Output of a DFT surrogate for materials that may not exist

ML-r²SCAN run on BiCa4O(TmO3)3 in Cm (remark: 4f levels left out) finished: estimated hydrostatic deformation potential of the gap (dE_g/dlnV) = 0.11 eV